# Properties predicted by machine learning for real and hypothetical materials (not simulated directly)

[ML-HSE06] a-Si-La-Al-O-N (cation ratio Si:La:Al = 41:39:20, N/(N+O) = 0.06) (remark: a learned potential made the glass): predicted Eg including tail states = 5.0 eV
[ML-HSE06] a-SiTaAlOx (Si:Ta:Al = 65:30:5) (remark: a learned potential made the glass): predicted Eg including tail states = 5.1 eV
[ML-HSE06] a-Si-Y-Al-O-N (cation ratio Si:Y:Al = 77:18:5, N/(N+O) = 0.23) (remark: a learned potential made the glass): predicted Eg including tail states = 4.7 eV
[ML-HSE06] a-As–Sb–Te–S (9 at.% As, 10 at.% Sb, 14 at.% Te and 67 at.% S) (remark: a learned potential made the glass): predicted bandgap energy with band tails omitted = 1.9 eV